formula	space group	case	functional	remark	result
Mo₃Ge₂	P4/n, no. 85	-	ML-r2SCAN	-	plasma frequency 2.9 eV
Pr₁₅LuTi₂SiHg₉	R-3m, no. 166	(02-21) surface	ML-r2SCAN	-	work function 3.0 eV
YMg₂Sb₂	P-43m, no. 215	(331) surface	ML-r²SCAN+rVV10	-	surface energy 0.6 J/m²
Ag(001)–MgF₂(110) interface	-	-	ML-r²SCAN+rVV10 with HSE06 band edges	-	electron barrier 2.6 eV
Ge₃N₄	P6₃/m, no. 176	substitutional carbon on the nitrogen site	ML-HSE06	further charges may be stable	transition level above valence band (0/-1) 2.0 eV
Sc4BBr3Cl2	C2/m	-	ML-r2SCAN	-	bulk modulus 29 GPa
PdPt₄Cr₂	P4/mmm, no. 123	-	ML-r2SCAN	-	energy of formation -0.3 eV per atom
Y₃O₄Cl	Cmcm, no. 63	substitutional selenium on the chlorine site, defect formation energy minimized over growth conditions	ML-r²SCAN with HSE06 band edges	further charges may be stable	formation energy with Fermi level in mid gap 0.2 eV
K3OCl	Pnma	-	ML-r²SCAN+rVV10	-	bulk modulus 22 GPa
C₁₀H₈CoN₈O₂	P-1, no. 2	-	ML-r²SCAN+rVV10	without LO-TO splitting	top optical phonon 3277 cm⁻¹
MoSi₂(110)/monolayer GaS contact	-	-	ML-r²SCAN+rVV10 with HSE06 band edges	this method failed a lab check	electron barrier 0.5 eV
CaZr₂Ni₉	R-3m, no. 166	-	ML-r2SCAN	-	energy of formation -0.3 eV per atom
film of Fm-3m SnF₃(110) on R-3m CuGaO₂(01-12)	-	-	ML-r²SCAN+rVV10 with HSE06 band edges	-	valence offset (film less substrate) -1.6 eV
Hf₂Mg₃In₃Ga₃Cu₃	P-4m2, no. 115	-	ML-r2SCAN	-	plasma frequency 4.3 eV
film of P3₁21 GeO₂(10-10) on R-3 SbI₃(0001)	-	-	ML-r²SCAN+rVV10 with HSE06 band edges	-	valence offset (film less substrate) -2.9 eV
Dy in contact with c-BN(001)	-	-	ML-r²SCAN with HSE06 band edges	this method failed a lab check; 4f levels left out	electron barrier 3.5 eV
Im-3m Li(100)/Pm-3m MgPd(110) interface	-	-	ML-r²SCAN+rVV10	this method failed a lab check	work of separation 1.6 J/m²
non-crystalline TeYOxNy (Te:Y = 82:18, O:N = 68:32)	-	-	ML-HSE06	a learned potential made the glass	estimated gap with tail states 2.7 eV
CsCdAsSe3	Pmn21	(110) surface	ML-r²SCAN+rVV10	-	surface energy 0.3 J/m²
RbAg₃Rh₂	P6/mmm, no. 191	(20-21) surface	ML-r2SCAN	-	work function 3.4 eV
ScRu4Ge3	I4/mmm	(101) surface	ML-r2SCAN	-	surface energy 2.0 J/m²
non-crystalline Ti₀.₆₂Te₀.₃₈O₂	-	-	ML-r2SCAN	a learned potential made the glass	static dielectric constant 26
non-crystalline C₄₈Si₂₃Ta₂₉ (1.773 g/cm3)	-	-	ML-r²SCAN+rVV10	a learned potential made the glass	Young's modulus 124 GPa
non-crystalline Pb₁₄Sb₄₇Se₁₉Te₂₀	-	-	ML-r²SCAN+D3	a learned potential made the glass	formation energy -0.1 eV/atom